- C4H2Cl2O3 (space group P-1): ML-HSE06 predicted band gap 4.81 eV